Output of a DFT surrogate for possibly hypothetical materials

Rh2HfZn (I4/mmm) by ML-r2SCAN meta-GGA => reflectance at 450 nm 43 %
tetragonal CaHfTa2O8 (No. 119) by ML-r2SCAN meta-GGA => maximum ωLO(Γ) 909 cm-1